Machine-learning estimates.

formula  space group  functional  Δn (long-wavelength limit)
Al1 C1 N1 Si1  P3m1, no. 156  ML-r2SCAN shifted to the HSE06 gap  0.039
F14 Fe3 K3 Ra1  R-3c, no. 167  ML-r2SCAN+U shifted to the HSE06 gap  0.0135
LiScHfS4  Imma  ML-r2SCAN shifted to the HSE06 gap  0.077
La4 O7 Pd1  C2/m, no. 12  ML-r2SCAN shifted to the HSE06 gap  0.200
F10 O1 Rb2 Sb2  P2/c, no. 13  ML-r2SCAN shifted to the HSE06 gap  0.0156
F36 Pd3 Ru4 Zn9  Pmn21, no. 31  ML-r2SCAN shifted to the HSE06 gap  0.094
Br1 I1 Zn1  C2/m, no. 12  ML-r2SCAN shifted to the HSE06 gap + spin-orbit coupling  0.104
KInBr3Cl  C2  ML-r2SCAN+rVV10 shifted to the HSE06 gap  0.048
CaSiVO5  C2/c  ML-r2SCAN+U shifted to the HSE06 gap  0.29
Po1 Sn5 Te4  R3m, no. 160  ML-r2SCAN+rVV10 shifted to the HSE06 gap  0.124
H10 N9 Si2  P21, no. 4  ML-r2SCAN+rVV10 shifted to the HSE06 gap  0.089
Li2MnWO5  P1  ML-r2SCAN shifted to the HSE06 gap  0.124
Ba4 In3 La3 Se14  P21/c, no. 14  ML-r2SCAN+rVV10 shifted to the HSE06 gap  0.118
B2 Se4 Sn1  P21/c, no. 14  ML-r2SCAN shifted to the HSE06 gap  0.171
Ge1 S1 Sb1  C2/m, no. 12  ML-r2SCAN shifted to the HSE06 gap  0.64
O1 S1 Sr2  Pmn21, no. 31  ML-r2SCAN+rVV10 shifted to the HSE06 gap  0.0219
P2H3C3S6N2  P-1  ML-r2SCAN+rVV10 shifted to the HSE06 gap  0.32
Ba3 Ir1 O6 Sc1  R-3c, no. 167  ML-r2SCAN shifted to the HSE06 gap  0.130
Ba1 Mg1 O8 Si2 Sr2  P-3m1, no. 164  ML-r2SCAN shifted to the HSE06 gap  0.034
Rb3Sc2PuS6  C2/m  ML-r2SCAN+rVV10 shifted to the HSE06 gap  0.144
BaRbO2Br  Cmcm  ML-r2SCAN+U shifted to the HSE06 gap  0.053
NiCr3P6Se2O24  P-3  ML-r2SCAN+U shifted to the HSE06 gap  0.041
C2 Na2 O6 Sr1  P212121, no. 19  ML-r2SCAN shifted to the HSE06 gap  0.082
F2 Ni3 O6 Se2  Cmc21, no. 36  ML-r2SCAN+rVV10 shifted to the HSE06 gap  0.084
C1 Ca2 La1 Ni1 O4  Cc, no. 9  ML-r2SCAN shifted to the HSE06 gap  0.218
Br4 Ca4 Si1  C2/m, no. 12  ML-r2SCAN+rVV10 shifted to the HSE06 gap  0.160
ScIrS3  C2/c  ML-r2SCAN+rVV10 shifted to the HSE06 gap  0.183
Ge2 K3 Se9 Tl1  I41md, no. 109  ML-r2SCAN+rVV10 shifted to the HSE06 gap  0.203
K2 Sc1 Te4 Y1  P2/m, no. 10  ML-r2SCAN shifted to the HSE06 gap + spin-orbit coupling  0.230
scandium sulfate (Sc2(SO4)3)  C2/c, no. 15  ML-r2SCAN shifted to the HSE06 gap  0.0161
CaV2GeO8  C2/m  ML-r2SCAN shifted to the HSE06 gap  0.089
V2SiO6  C2/m  ML-r2SCAN+U shifted to the HSE06 gap  0.263